Estimated by a model fitted to DFT

| Formula | Theory | Remark | Work of separation [J/m2] |
|---|---|---|---|
| C2/m Pt3Si(10-1) on Pnma HfSi(001) | ML-estimated r2SCAN+rVV10 | - | 3.75 |
| LaScO3 (001)/Be (0001) interface | ML-estimated r2SCAN+rVV10 | this method failed a lab check: a work of adhesion's change between two substrates | 1.33 |
| Fm-3m K2Pt(111) on Fm-3m LiBr(100) | ML-estimated r2SCAN+rVV10 | - | 0.21 |
| Zr (10-11) (P63/mmc) grown on NaCl (110) (Fm-3m) | ML-estimated r2SCAN+rVV10 | this method failed a lab check: work of separation | 0.79 |
| CrO2 (110) (P42/mnm) grown on VB (010) (Cmcm) | ML-estimated r2SCAN+rVV10 | - | 4.05 |
| InGaAs2 (112) (P-4m2) [zincblende (110)] grown on SrCl2 (110) (Fm-3m) | ML-estimated r2SCAN+rVV10 | - | 0.33 |
| PtSi (101) (Pnma) grown on CaAgAs (10-10) (P-62m) | ML-estimated r2SCAN+rVV10 | this method failed a lab check: work of separation | 2.06 |
| Im-3m K(111) on P63/mmc WSe2(0001) | ML-estimated r2SCAN+rVV10 | this method failed a lab check: work of separation | 0.54 |
| HfGe2 (001) (Cmcm) grown on WSi2 (101) (I4/mmm) | ML-estimated r2SCAN+rVV10 | - | 2.53 |
| Ta2Si (101)/CuAu (101) interface | ML-estimated r2SCAN+rVV10 | this method has passed no lab check, and failed one on pairs that react | 3.3 |
| C2/m CuAl(001) on Fm-3m BaO(100) | ML-estimated r2SCAN+rVV10 | this method failed a lab check: work of separation | 1.3 |
| NbTe4 (100) (P4/mcc) grown on RbIO3 (11-20) (R3m) | ML-estimated r2SCAN+rVV10 | this method failed a lab check: work of separation | 0.29 |
| I-42m V3S(101) on P63/mmc Na3Sb(10-10) | ML-estimated r2SCAN+rVV10 | this method failed a lab check: work of separation | 1.13 |
| P6222 NbGe2(0001) on Fm-3m GeTe(111) | ML-estimated r2SCAN+rVV10 | this method failed a lab check: work of separation | 1.44 |
| NbAs2 (001) (C2/m) grown on DyH2 (111) (Fm-3m) | ML-estimated r2SCAN+rVV10 | - | 2.38 |
| PdCoO2 (0001) (R-3m) grown on Hf5Te4 (110) (I4/m) | ML-estimated r2SCAN+rVV10 | - | 3.26 |
| I-4 Ni3P(110) on Pnma TiSi(110) | ML-estimated r2SCAN+rVV10 | - | 2.98 |
| PdSb2 (111) (Pa-3) grown on FeSn (10-10) (P6/mmm) | ML-estimated r2SCAN+rVV10 | - | 1.8 |
| ZnCl2 (110) (Pna21) grown on TbVO4 (110) (I41/amd) | ML-estimated r2SCAN+rVV10 | - | 0.86 |
| PtTe (0001) (R-3m) grown on Pr2O2Se (0001) (P-3m1) | ML-estimated r2SCAN+rVV10 | this method failed a lab check: work of separation | 0.76 |
| Mo-terminated Mo3Si (001)/Ga (010) interface | ML-estimated r2SCAN+rVV10 | this method has passed no lab check, and failed one on pairs that react | 3.61 |
| RuO2 (110) (P42/mnm) grown on BaSe3 (100) (P-421m) | ML-estimated r2SCAN+rVV10 | this method failed a lab check: work of separation | 0.92 |
| Pm-3m Cu3Au(111) on P-3m1 CaMg2N2(0001) | ML-estimated r2SCAN+rVV10 | this method failed a lab check: work of separation | 1.38 |
| CdSnP2 (110) (I-42d) grown on YPtSb (110) (F-43m) | ML-estimated r2SCAN+rVV10 | - | 1.42 |